Ge33As5Se62 glass by ML-r²SCAN+rVV10 (remark: a learned potential made the glass) → Young's modulus E 18.1 GPa
amorphous Sb22Ga11Si67 by ML-r²SCAN+rVV10 (remark: a learned potential made the glass) → Young's modulus E 79 GPa
amorphous silicon yttrium aluminum magnesium oxynitride (Y/(Si+Y+Al+Mg) = 0.11, Al/(Si+Y+Al+Mg) = 0.1, Mg/(Si+Y+Al+Mg) = 0.06, N/(N+O) = 0.08) by ML-r²SCAN+rVV10 (remark: a learned potential made the glass) → Young's modulus E 88 GPa
amorphous Al57C30Y13 oxynitride with 50% N by ML-r²SCAN+rVV10 (remark: a learned potential made the glass) → Young's modulus E 150 GPa
amorphous Hf20S80 by ML-r²SCAN+rVV10 (remark: a learned potential made the glass) → Young's modulus E 26.8 GPa
70WO3-30SiO2 glass (mol%) by ML-r²SCAN+rVV10 (remark: a learned potential made the glass) → Young's modulus E 40.4 GPa
P6Te42Se52 glass by ML-r²SCAN+rVV10 (remark: a learned potential made the glass) → Young's modulus E 16.0 GPa
non-crystalline Cu80Ta16Si4 by ML-DFT (r2SCAN) (remark: a learned potential made the glass; the modulus is about 15% above a fully relaxed glass's) → Young's modulus E 105 GPa